BaIr2ZnSi2 [P-3m1]
functional: ML-r2SCAN
interband ε_2 at 2 eV: 12.1